ML-r2SCAN and r2SCAN+rVV10 predicts that Ge2SnSe6 in C2/c has an electronic dielectric constant of 7.23.